Estimates from a network trained on simulations for possibly hypothetical materials (not simulated directly):

ML-DFT-r2SCAN run on AgTa/a-HfSiO4 (remark: a learned potential made the glass; this method failed a lab check) finished: EWF = 4.04 eV
ML-DFT-r2SCAN run on ZnTi on amorphous Al2O3 (remark: a learned potential made the glass; this method failed a lab check) finished: EWF = 3.83 eV
ML-DFT-r2SCAN run on crystalline Ta3Ni on amorphous HfO2 with 4.5 O/nm² between them (remark: a learned potential made the glass; this method failed a lab check) finished: EWF = 3.96 eV
ML-DFT-r2SCAN run on Rh3Pd/a-ZrO2 (remark: a learned potential made the glass; this method failed a lab check) finished: EWF = 4.79 eV
ML-DFT-r2SCAN run on crystalline NbTiC2/a-HfO2, with 2 O/nm² at the interface (remark: a learned potential made the glass; this method failed a lab check) finished: EWF = 5.40 eV
ML-DFT-r2SCAN run on largely disordered Pd3Mg/a-ZrO2 (remark: a learned potential made the glass; this method failed a lab check) finished: EWF = 4.51 eV
ML-DFT-r2SCAN run on CaTl/a-HfO2 (remark: a learned potential made the glass; this method failed a lab check) finished: EWF = 3.29 eV
ML-DFT-r2SCAN run on YAl/a-HfSiO4 (remark: a learned potential made the glass; this method failed a lab check) finished: EWF = 3.71 eV
ML-DFT-r2SCAN run on Sb3Mo/a-HfO2 (remark: a learned potential made the glass; this method failed a lab check) finished: EWF = 4.63 eV
ML-DFT-r2SCAN run on ZrIr/a-Al2O3 (remark: a learned potential made the glass; this method failed a lab check) finished: EWF = 3.83 eV
ML-DFT-r2SCAN run on Ba3Ni/a-HfO2 (remark: a learned potential made the glass; this method failed a lab check) finished: EWF = 3.24 eV
ML-DFT-r2SCAN run on AlHf/a-Al2O3 (remark: a learned potential made the glass; this method failed a lab check) finished: EWF = 3.73 eV
ML-DFT-r2SCAN run on MnBi3/a-HfO2 (remark: a learned potential made the glass; this method failed a lab check) finished: EWF = 4.37 eV
ML-DFT-r2SCAN run on AgPb on amorphous ZrO2 with 7 O/nm² between them (remark: a learned potential made the glass; this method failed a lab check) finished: EWF = 5.03 eV
ML-DFT-r2SCAN run on RhTi/a-HfO2, with 7 O/nm² at the interface (remark: a learned potential made the glass; this method failed a lab check) finished: EWF = 4.22 eV
ML-DFT-r2SCAN run on Pb3Cr/a-HfSiO4 (remark: a learned potential made the glass; this method failed a lab check) finished: EWF = 4.25 eV